Machine-learning estimates, not calculations

Compound, Theory, Remark, Work of separation [J/m²]
film of Fe4N (110) (Pm-3m) on TaC (100) (Fm-3m), ML-r²SCAN+rVV10, -, 2.89
film of Ta5Si3 (211) (I4/mcm) on CaAg (010) (Cmcm), ML-r²SCAN+rVV10, -, 2
film of GeO2 (101) (P4_2/mnm) on BN (111)B (F-43m), ML-r²SCAN+rVV10, -, 1.99
film of Ti2C (100) (Fd-3m) on LaPd3 (100) (Pm-3m), ML-r²SCAN+rVV10, -, 4.09
film of HgCdTe2 (100) (P-4m2) [zincblende (110)] on NaI (100) (Fm-3m), ML-r²SCAN+rVV10, -, 0.23
P63/mmc Be(10-10) on Fm-3m La(111), ML-r²SCAN+rVV10, -, 2.99
film of ZrS2 (0001) (P-3m1) on GaF3 (0001) (R-3c), ML-r²SCAN+rVV10, -, 0.12
Pm-3m Cu3Au(110) on P4/nmm TaMoN(001), ML-r²SCAN+rVV10, -, 1.93
P63/mmc Be(0001) on Pm-3m TaIr3(111), ML-r²SCAN+rVV10, -, 4.65
P-3m1 ZrS2(0001) on C2/m AlNbO4(001), ML-r²SCAN+rVV10, -, 0.27
Pnma YScO3(100) on P63/mmc WS2(0001), ML-r²SCAN+rVV10, -, 0.38
film of Co2MnSi (111) (Fm-3m) on KH (100) (Fm-3m), ML-r²SCAN+rVV10, this method failed a lab check: work of separation, 1.13
film of PtP2 (100) (Pa-3) on Cu3NbS4 (100) (P-43m), ML-r²SCAN+rVV10, -, 0.88
Im-3m Ta(111) on R-3m RbHoS2(10-14), ML-r²SCAN+rVV10, this method failed a lab check: work of separation, 1.71
film of Ge2Sb2Te5 (0001) (P-3m1) on XeF3 (10-1) (P2_1/c), ML-r²SCAN+rVV10, -, 1.05
Imm2 Cu2SnTe3(121) on Pm-3m YB6(111), ML-r²SCAN+rVV10, -, 0.83
film of CoGa (110) (Pm-3m) on TlAgTe (100) (Pnma), ML-r²SCAN+rVV10, this method failed a lab check: work of separation, 1.06
film of AlInP2 (100) (P-4m2) [zincblende (110)] on InS (100) (Pnnm), ML-r²SCAN+rVV10, -, 1.05
film of W2C (101) (Pbcn) on SrS (100) (Fm-3m), ML-r²SCAN+rVV10, this method failed a lab check: work of separation, 1.23
film of W2B (101) (I4/mcm) on Cs (110) (Im-3m), ML-r²SCAN+rVV10, -, 0.96
Im-3m V(111) on P63/mmc C(0001), ML-r²SCAN+rVV10, -, 1.62
film of InGaAs2 (100) (P-4m2) [zincblende (110)] on InN (11-20) (P6_3mc), ML-r²SCAN+rVV10, -, 1.1
film of Sn (110) (I4_1/amd) on SrF2 (111) (Fm-3m), ML-r²SCAN+rVV10, this method failed a lab check: work of separation, 0.26
film of Pd4S (001) (P-42_1c) on AlAs (100) (F-43m), ML-r²SCAN+rVV10, this method failed a lab check: work of separation, 2.91